Estimates for ideal, clean interfaces

| compound | method | remark | W_sep [J/m2] |
|---|---|---|---|
| Fm-3m NbC(100) on P42/mnm ZnSb2O6(100) | surrogate r2SCAN+rVV10 | this method failed a lab check: work of separation | 1.96 |
| P4/nmm TaMoN(001) on R-3m Bi(0001) | surrogate r2SCAN+rVV10 | - | 0.85 |
| cubic LuPd(100) grown on cubic CeO2(111) | surrogate r2SCAN+rVV10 | this method failed a lab check: work of separation | 3.08 |
| cubic YPd3(100) grown on tetragonal BaWO4(001) | surrogate r2SCAN+rVV10 | this method failed a lab check: work of separation | 1.23 |
| tetragonal TiAl3(001) grown on hexagonal WC(10-10) | surrogate r2SCAN+rVV10 | - | 4.46 |
| I-4 Ni3P(100) on Fm-3m YSb(100) | surrogate r2SCAN+rVV10 | - | 2.25 |
| La(111) on MoB2(10−14) (rhombohedral MoB2 structure) | surrogate r2SCAN+rVV10 | this method has passed no lab check, and failed one on pairs that react | 3.19 |
| tetragonal FePt(001) grown on cubic LaAlO3(110) | surrogate r2SCAN+rVV10 | this method failed a lab check: work of separation | 1.85 |
| tetragonal Zr5Te4(110) grown on orthorhombic Ti6Ge5(010) | surrogate r2SCAN+rVV10 | - | 1.37 |
| TiO2(101) [P42/mnm] grown on hexagonal SrAgP(0001) | surrogate r2SCAN+rVV10 | - | 1.07 |
| rhombohedral Y6WO12(11-20) grown on monoclinic NdSe2(100) | surrogate r2SCAN+rVV10 | - | 0.93 |
| orthorhombic PtGe(001) grown on cubic LaSe(100) | surrogate r2SCAN+rVV10 | - | 1.73 |